# A fitted model's guesses

When melt-quenched amorphous LaSiON (22.6 at.% La, 17.1 at.% Si, 44.6 at.% O and 15.7 at.% N) is calculated with ML-HSE06 (remark: a learned potential made the glass), the estimated bandgap with tail states is 4.16 eV.
When the Al_Ga + Ga_Al antisite pair in Ga$_{2}$Zn$_{12}$Al$_{9}$La (Pmmm) (charge: 0) is calculated with ML-r²SCAN, the defect formation energy E$_{form}$ of a closely spaced antisite pair is -0.09 eV.
We ran ML-r2SCAN+U on Mn$_{3}$N$_{2}$Br$_{4}$ (P2$_{1}$/c) and found that its E$_{form}$ is -0.75 eV per atom.
We ran ML-HSE06 on In on Te's site in Zn5In2Te8 (I-4m2) (remark: further charges may be stable) and found that its (0/+) donor level above the valence band is 0.96 eV.
We ran ML-r2SCAN+rVV10 on a two-layer NiAsSe slab (remark: this method failed a lab check) and found that its work of separation W$_{sep}$ is 0.485 J/m2.
We ran ML-r²SCAN on Rh5Ir (P4/mmm) and found that its bulk modulus B$_{0}$ is 304 GPa.
When Ge on P's site in MgHgGe2P4 (I-4) is calculated with ML-DD-RSH-CAM (remark: further charges may be stable), the (-/0) acceptor level above the valence band is 0.72 eV.
We ran ML-r2SCAN+rVV10 with HSE06 band edges on a Fe dopant on a Zn site in monoclinic BiZnSr2P (P21/m) (remark: further charges may be stable) and found that its (-/0) acceptor level above the valence band is 0.70 eV.
When a neutral Co vacancy in Ti6CoP2 (P-62m) (Co-rich) is calculated with ML-r²SCAN, the defect formation energy is 1.85 eV.
We ran ML-HSE06 on a $\mathrm{Mg_{Sc}}$ center in ScCuBaTe$_{2}$Se (Cmcm) (remark: further charges may be stable) and found that its (-/0) acceptor level above the valence band is 0.00 eV.
When Ni$_{4}$Co$_{8}$Tb$_{2}$B$_{7}$ (Pnna) is calculated with ML-r²SCAN, the E$_{form}$ is -0.39 eV per atom.
When the (110) surface of K2PtO3(SO3) (P213) is calculated with ML-r²SCAN, the ionization potential (IP) is 5.29 eV.
We ran ML-r2SCAN and r2SCAN+rVV10 on PaYSr$_{2}$O$_{6}$ (P2$_{1}$/c) and found that its ε$_{∞}$ is 3.83.
We ran ML-HSE06 on a (10-14)-oriented surface of NiSiO$_{3}$ (R-3) (from the bulk band edges) and found that its ionization potential (IP) is 8.45 eV.
When GaAs(001) covered by PtSb is calculated with ML-r2SCAN with HSE06 band edges (remark: this method failed a lab check), the E$_{c}$ − E$_{F}$ at the interface is 0.76 eV.
We ran ML-r²SCAN on Ta$_{4}$C$_{2}$SbAs (P-6m2) and found that its bulk modulus B$_{0}$ is 213 GPa.
When K2Ba3HgAs2S2 (P-3m1) is calculated with ML-r²SCAN, the E$_{form}$ is -1.44 eV per atom.
When Sn$_{4}$Ni$_{2}$Hf$_{3}$Ce$_{3}$ (P1) is calculated with ML-r²SCAN, the E$_{form}$ is -0.58 eV per atom.
We ran ML-r2SCAN+rVV10 on melt-quenched amorphous lanthanum zirconium zinc calcium oxide (Zr/(La+Zr+Zn+Ca) = 0.28, Zn/(La+Zr+Zn+Ca) = 0.2, Ca/(La+Zr+Zn+Ca) = 0.12) (remark: a learned potential made the glass) and found that its formation energy per atom is -3.32 eV per atom.
When Y$_{11}$MnO$_{29}$S$_{6}$Cl (P1) is calculated with ML-HSE06, the estimated E$_{gap}$ is 4.59 eV.
When Zr$_{2}$HfSe$_{4}$ (C2/m) is calculated with ML-r²SCAN, the shear modulus μ is 45.6 GPa.
We ran ML-r²SCAN on HoCd3 (Cmcm) and found that its bulk modulus B$_{0}$ is 65 GPa.
We ran ML-r²SCAN on PdK$_{2}$O$_{2}$ (Immm) and found that its static dielectric constant is 8.4.
When a (203)-oriented surface of CdNaP (P4/nmm) is calculated with ML-r²SCAN, the surface energy per unit area is 0.48 J/m2.